ML-r2SCAN+rVV10 gives monoclinic C12H10Cl4O2 (P21/c) a CBM effective mass of 4.8 m0.

ML-r2SCAN predicts that the (001) face of orthorhombic TlCeF4 (Pnma) has a surface formation energy of 0.32 J m-2.

ML-r2SCAN on a learned potential's paths gives Y migration by the vacancy mechanism in YRhCu (Cmcm) (path: the easiest) an Em of 1.05 eV.

ML-r2SCAN predicts that amorphous Mo48N48Ti4 (remark: a learned potential made the glass) has a ΔE_form of -0.38 eV atom⁻¹.